At the ML-r²SCAN+rVV10 level, CoVS4 in P2/m shows a Debye temperature from the mean phonon frequency of 506 K.

According to ML-DFT (r2SCAN), FeNi2B4 in R-3m has a θD of 762 K.